Estimated by a model fitted to DFT

estimated r²SCAN+rVV10 predicts that an orthorhombic CaTi$_{2}$O$_{4}$(001)/orthorhombic Ru$_{4}$Si$_{3}$(010) junction has an ideal work of separation (W$_{sep}$) of 2.15 J m⁻².
estimated r²SCAN+rVV10 predicts that Pb(001) on TiB(101) (remark: this method has passed no lab check, and failed one on pairs that react) has a separation work of 1.82 J m⁻².
estimated r²SCAN+rVV10 predicts that P63/mmc V2GaC(0001) on Cmcm Ca3VN3(100) (remark: this method failed a lab check: work of separation) has an ideal work of separation (W$_{sep}$) of 1.62 J m⁻².
estimated r²SCAN+rVV10 gives Pm-3m TbMg(110) on P212121 GeF2(100) (remark: this method failed a lab check: work of separation) an ideal work of separation (W$_{sep}$) of 2.5 J m⁻².
estimated r²SCAN+rVV10 gives a tetragonal Ta$_{2}$Se(001)/trigonal SiO$_{2}$(01$\bar{1}$1) junction (remark: this method failed a lab check: work of separation) an ideal work of separation (W$_{sep}$) of 0.55 J m⁻².
estimated r²SCAN+rVV10 gives R-3m RbSmO2(10-14) on Cmc21 HfGeTe4(010) an ideal work of separation (W$_{sep}$) of 0.45 J m⁻².
estimated r²SCAN+rVV10 predicts that Pa-3 PdAs2(110) on R-3m KYS2(10-14) (remark: this method failed a lab check: work of separation) has an ideal work of separation (W$_{sep}$) of 0.53 J m⁻².
estimated r²SCAN+rVV10 gives a bcc Cs(110)/cubic Laves phase PrMg$_{2}$(111) junction an ideal work of separation (W$_{sep}$) of 0.54 J m⁻².
estimated r²SCAN+rVV10 gives a body-centered cubic Ta(111)/cubic LaS(100) junction an ideal work of separation (W$_{sep}$) of 2.26 J m⁻².
estimated r²SCAN+rVV10 gives a tetragonal Cu$_{2}$HgGeS$_{4}$(110)/rhombohedral KBrO$_{3}$(11$\bar{2}$0) junction an ideal work of separation (W$_{sep}$) of 0.48 J m⁻².
estimated r²SCAN+rVV10 gives an orthorhombic NbB(010)/cubic LaMg(100) junction an ideal work of separation (W$_{sep}$) of 2.72 J m⁻².
estimated r²SCAN+rVV10 predicts that a tetragonal BaS$_{3}$(100)/rhombohedral InF$_{3}$(11$\bar{2}$0) junction has an ideal work of separation (W$_{sep}$) of 1.2 J m⁻².
estimated r²SCAN+rVV10 predicts that a hexagonal Ta$_{2}$GaC(0001)/cubic LaNi$_{2}$(111) junction has an ideal work of separation (W$_{sep}$) of 3.4 J m⁻².
estimated r²SCAN+rVV10 gives a cubic C(100)/rhombohedral KErS$_{2}$(10$\bar{1}$4) junction an ideal work of separation (W$_{sep}$) of 0.81 J m⁻².
estimated r²SCAN+rVV10 predicts that a hexagonal Sr(10$\bar{1}$1)/3C-Ag(111) junction has an ideal work of separation (W$_{sep}$) of 1.57 J m⁻².
estimated r²SCAN+rVV10 predicts that a body-centered cubic K(111)/trigonal CaMg$_{2}$As$_{2}$(0001) junction (remark: this method failed a lab check: work of separation) has an ideal work of separation (W$_{sep}$) of 0.36 J m⁻².
estimated r²SCAN+rVV10 predicts that Fm-3m Co2FeAl(110) on Fm-3m HgPo(110) has an ideal work of separation (W$_{sep}$) of 2 J m⁻².
estimated r²SCAN+rVV10 predicts that a β-Li$_{3}$Sb(111)/rutile-type CoF$_{2}$(100) junction has an ideal work of separation (W$_{sep}$) of 1.19 J m⁻².
estimated r²SCAN+rVV10 predicts that an antifluorite Na$_{2}$O(110)/orthorhombic Ag$_{2}$GeO$_{3}$(001) junction has an ideal work of separation (W$_{sep}$) of 1.47 J m⁻².
estimated r²SCAN+rVV10 gives a D03-ordered Fe$_{3}$Al(110)/tetragonal ZrAl$_{3}$(101) junction an ideal work of separation (W$_{sep}$) of 3.16 J m⁻².
estimated r²SCAN+rVV10 gives a hexagonal SrCuAs(0001)/hexagonal ZnS(10$\bar{1}$0) junction an ideal work of separation (W$_{sep}$) of 0.78 J m⁻².
estimated r²SCAN+rVV10 predicts that Fm-3m ScB12(110) on Pm-3m CsBr(110) (remark: this method failed a lab check: work of separation) has an ideal work of separation (W$_{sep}$) of 0.73 J m⁻².
estimated r²SCAN+rVV10 gives a tetragonal MoO$_{2}$(100)/cubic Ir(111) junction an ideal work of separation (W$_{sep}$) of 2.28 J m⁻².
estimated r²SCAN+rVV10 gives a monoclinic CuAl(10$\bar{1}$)/rhombohedral KLaTe$_{2}$(0001) junction (remark: this method failed a lab check: work of separation) an ideal work of separation (W$_{sep}$) of 0.41 J m⁻².
estimated r²SCAN+rVV10 gives Y(0001) on SrHfO3(001) (orthorhombic perovskite structure) (remark: this method failed a lab check: a work of adhesion's change between two substrates) a separation work of 1.78 J m⁻².
estimated r²SCAN+rVV10 predicts that R-3m TlBiS2(10-14) on Pm-3m SrZrO3(110) has an ideal work of separation (W$_{sep}$) of 0.85 J m⁻².
estimated r²SCAN+rVV10 predicts that a cubic TaN(100)/tetragonal SmSF(001) junction (remark: this method failed a lab check: work of separation) has an ideal work of separation (W$_{sep}$) of 1.37 J m⁻².
estimated r²SCAN+rVV10 predicts that a hexagonal Mg(0001)/monoclinic Ba$_{2}$Bi$_{2}$O$_{5}$(011) junction (remark: this method failed a lab check: work of separation) has an ideal work of separation (W$_{sep}$) of 0.77 J m⁻².
estimated r²SCAN+rVV10 gives Rh(001) on HfSiO$_{4}$(101) (remark: this method failed a lab check: a work of adhesion's change between two substrates) a separation work of 1.82 J m⁻².
estimated r²SCAN+rVV10 predicts that an orthorhombic SnWO$_{4}$(010)/rhombohedral MgB$_{9}$N(0001) junction has an ideal work of separation (W$_{sep}$) of 0.92 J m⁻².
estimated r²SCAN+rVV10 gives Nb(110) on V$_{2}$C(110) (remark: this method has passed no lab check, and failed one on pairs that react) a separation work of 4.46 J m⁻².
estimated r²SCAN+rVV10 predicts that Al$_{3}$Sc(111) on N-terminated ε-TaN-structured TaN(11$\bar{2}$1) (remark: this method has passed no lab check, and failed one on pairs that react) has a separation work of 2.6 J m⁻².